These calculated values have been blurred a little, so none is exact

Task: estimate the approximate HSE06 result for the ($\mathrm{Zr_{Al}}$–$\mathrm{B_{Al}}$) defect complex in aluminium nitride (AlN).
Answer: pairing energy (($\mathrm{B_{Al}}$–$\mathrm{Zr_{Al}}$) (q = 0) formed from $\mathrm{B_{Al}}$ (q = 0) + $\mathrm{Zr_{Al}}$ (q = 0), positive = bound) 0.4 eV